Neural-network predictions for real and hypothetical materials

According to ML-r2SCAN, TcPb on amorphous Al2O3 (remark: a learned potential made the glass; this method failed a lab check) has a gate electrode EWF of 4.14 eV.
According to ML-r2SCAN+rVV10, a-(ZnO)0.734(Y2O3)0.266 (remark: a learned potential made the glass) has a Young's modulus of elasticity of 97 GPa.
At the ML model of a learned potential level, a-Ga27Ge14Se9S50 (at.%) shows a ρ_mass of 3.46 g/cm³.
At the ML-r2SCAN level, the (111) surface of Sm4HfZrS10 [Pnma] shows a surface energy per unit area of 0.78 J m-2.
At the ML-r2SCAN level, C6Nb2Sb [P2, #3] shows an estimated band gap of 0.00 eV.
According to ML-r2SCAN+U, Co3F4O2 [P-1, #2] has a hole eff. mass of 10.3 m_0.
According to ML-HSE06, a-Ge7Si15Sb22Te56 (at.%) (remark: a learned potential made the glass) has an estimated E_gap (excl. tail states) of 1.46 eV.
At the ML-r2SCAN+rVV10 with HSE06 band edges level, a Rb2Se(110) (Fm-3m)/Sr2In2O5(100) (Ima2) stack shows a barrier height for holes going from Rb2Se to Sr2In2O5 of -0.09 eV.
At the ML-r2SCAN+rVV10 with HSE06 band edges level, VB(010) (Cmcm) on Si2CN4(100) (Aea2) (remark: this method failed a lab check) shows an n-type barrier height of 2.81 eV.
At the ML-r2SCAN+rVV10 level, a HgCdTe2(100) (P-4m2) [zincblende (110)]/Cu2ZnSiS4(010) (Pmn21) stack (remark: this method failed a lab check) shows an interfacial work of separation of 0.26 J m-2.
According to ML-r2SCAN, a-Si0.93La0.07O1.333N0.421 (remark: a learned potential made the glass) has a total dielectric constant (electronic + ionic) of 6.16.
According to ML-RPBE, the (1 0 1) PtSi2 surface [Pnnm, #58] has a DFT-RPBE adsorption energy E_ads of S of -0.59 eV.
At the ML-r2SCAN level, a-Si72N28 (at.%, mass density 2.604 g cm⁻³) (remark: a learned potential made the glass) shows a total dielectric constant (electronic + ionic) of 15.1.
At the ML-r2SCAN level, amorphous Fe71P29 (remark: a learned potential made the glass) shows a per-atom formation energy of -0.18 eV atom⁻¹.
At the ML-r2SCAN+rVV10 level, Cmcm HfSi2(021) on P42/mnm TaO2(110) (remark: this method failed a lab check) shows an interfacial work of separation of 1.46 J m-2.
According to ML-r2SCAN, a crystalline TaTiN2/a-HfSiO4 stack, with 7 O/nm² at the interface (remark: a learned potential made the glass; this method failed a lab check) has a gate electrode EWF of 5.63 eV.
At the ML-HSE06 + SOC level, GaAs0.8125P0.1875/Cd0.625Mg0.375S on GaAs(110) (remark: this method failed a lab check) shows a barrier height for electrons going from GaAs0.8125P0.1875 to Cd0.625Mg0.375S of -0.28 eV.
At the ML-r2SCAN+rVV10 level, N4SnTi2 [P21/c, #14] shows an E_form of -1.06 eV atom⁻¹.
According to ML-r2SCAN+D3, a-As9Sb24Te67 (at.%) (remark: a learned potential made the glass) has an estimated E_gap (excl. tail states) of 0.89 eV.
According to ML-r2SCAN, Ca2IrO6Sn [P21/c, #14] has a hole eff. mass of 4.1 m_0.
According to ML-r2SCAN, amorphous In55Al18Zn17As10 oxide (remark: a learned potential made the glass) has a total dielectric constant (electronic + ionic) of 13.7.
At the ML-r2SCAN level, the BeTe(110)–TiAl interface shows a γ_int of 0.67 J m-2.
According to ML-r2SCAN, the (1 0 3) MgN6Sc2Ta2 surface [I4/mmm, #139] (from the bulk band edges) has a valence band maximum below the vacuum level of 4.06 eV.
At the ML-r2SCAN+rVV10 with HSE06 band edges level, V(100) (Im-3m) on MgCN2(01-12) (R-3m) (remark: this method failed a lab check) shows an n-type barrier height of 1.51 eV.
According to an ML model of the study of adsorption in HSE06+D4 (starting from r2SCAN's structures), the (0 0 1) CaNi5Zn7 surface [Imm2, #44] has an E_ads of COOH (HSE06+D4) of -1.94 eV.
At the ML-r2SCAN+U and HSE06 level, MgO5VZn2 [Cm, #8] shows an electronic dielectric constant of 4.13.
According to ML-r2SCAN+rVV10, Fm-3m Rb2TeCl6(110) on R-3m Bi2GeTe4(0001) (remark: this method failed a lab check) has an interfacial work of separation of 0.19 J m-2.
According to ML-r2SCAN+rVV10, amorphous Sn66Ti34 oxide (remark: a learned potential made the glass) has a mass density ρ_m of 5.77 g/cm³.
At the ML model of a dielectric-dependent hybrid + SOC level, the SrxPb1−xHfO3 (x = 0.5)/BaSnxTi1−xO3 (x = 0.25) heterojunction grown on KTa0.75Nb0.25O3(001) (remark: this method failed a lab check) shows a barrier height for electrons going from Sr0.5Pb0.5HfO3 to BaSn0.25Ti0.75O3 of -1.15 eV.
At the ML-r2SCAN+rVV10 with HSE06 band edges level, a GaN(11-20) (P63mc)/FeSe2(010) (Pnnm) stack shows a barrier height for holes going from GaN to FeSe2 of -1.07 eV.
At the ML model of a learned potential level, a-(SiO2)0.517(SrO)0.36(Ta2O5)0.124 shows a ρ_mass of 4.37 g/cm³.
According to ML-r2SCAN, a-Cu39Ta22N39 (at.%) (remark: a learned potential made the glass; the modulus is about 15% above a fully relaxed glass's) has a Young's modulus of elasticity of 106 GPa.